Estimates for ideal, clean interfaces

1. P4/mmm FeNi(100) on Im-3m Ir3Ge7(110): estimated r²SCAN+rVV10 W_sep 3.22 J/m^2
2. Imm2 Cu2GeTe3(121) on P63/mmc Tc(0001): estimated r²SCAN+rVV10 W_sep 2.43 J/m^2
3. K(110) on LaScO3(001) (orthorhombic perovskite structure): estimated r²SCAN+rVV10 (remark: this method failed a lab check: a work of adhesion's change between two substrates) W_sep 0.46 J/m^2
4. Sb2S3(101) covered by LaZn(110): estimated r²SCAN+rVV10 (remark: this method failed a lab check: work of separation) W_sep 2.08 J/m^2
5. Si3Ge(210) [diamond structure (310)] covered by KN3(112): estimated r²SCAN+rVV10 W_sep 1.02 J/m^2
6. Pm-3m HoMg(110) on Fm-3m PbTe(110): estimated r²SCAN+rVV10 (remark: this method failed a lab check: work of separation) W_sep 1.57 J/m^2
7. Pnma Cr3C2(001) on Fm-3m PbSe(100): estimated r²SCAN+rVV10 (remark: this method failed a lab check: work of separation) W_sep 2.23 J/m^2
8. Fm-3m ErSb(100) on Ima2 Sr2In2O5(100): estimated r²SCAN+rVV10 (remark: this method failed a lab check: work of separation) W_sep 2.42 J/m^2
9. Ta2Si(112) covered by ZrSi2(010): estimated r²SCAN+rVV10 W_sep 3.84 J/m^2
10. Ti2C(110) covered by AuZn(110): estimated r²SCAN+rVV10 W_sep 3.79 J/m^2
11. AlSb(111)A covered by RuAl(110): estimated r²SCAN+rVV10 (remark: this method failed a lab check: work of separation) W_sep 2.31 J/m^2
12. Ti5Al2C3(0001) covered by PrPt2(110): estimated r²SCAN+rVV10 W_sep 4.08 J/m^2
13. Ba3W2O9(01-12) covered by ZrTe(10-11): estimated r²SCAN+rVV10 (remark: this method failed a lab check: work of separation) W_sep 1.22 J/m^2
14. Mg2Si(110) covered by PtGe2(010): estimated r²SCAN+rVV10 (remark: this method failed a lab check: work of separation) W_sep 1.71 J/m^2
15. MoO3(100) covered by YScO3(100): estimated r²SCAN+rVV10 W_sep 0.56 J/m^2
16. P63/mmc Ti2AlC(0001) on Fd-3m Si(100): estimated r²SCAN+rVV10 (remark: this method failed a lab check: work of separation) W_sep 3.84 J/m^2
17. Cu3VS4(100) covered by WO3(001): estimated r²SCAN+rVV10 W_sep 0.53 J/m^2
18. KO(110) covered by Ag3PS4(010): estimated r²SCAN+rVV10 W_sep 0.69 J/m^2
19. cubic HfO2(111) covered by SrSi6N8(010): estimated r²SCAN+rVV10 W_sep 2.45 J/m^2
20. Im-3m Cs(100) on Fm-3m TbAs(100): estimated r²SCAN+rVV10 W_sep 0.68 J/m^2
21. F-43m LuNiSb(110) on F-43m ZrCoBi(110): estimated r²SCAN+rVV10 W_sep 3.48 J/m^2
22. NbSe2(0001) covered by Nb2C(201): estimated r²SCAN+rVV10 W_sep 2.12 J/m^2
23. MoSi2(001) covered by TiB(001): estimated r²SCAN+rVV10 W_sep 4.26 J/m^2
24. ThCu2P2(0001) covered by LaOF(101): estimated r²SCAN+rVV10 W_sep 1.08 J/m^2